formula  functional  remark  conduction-band offset (Sr₀.₅Pb₀.₅TiO₃ minus CaTiO₃) [eV]
calcium titanate/SrₓPb₁₋ₓTiO₃ (x = 0.5) heterostructure on NdScO₃(001)  an ML model of a dielectric-dependent hybrid with spin–orbit coupling  this method failed a lab check  -0.19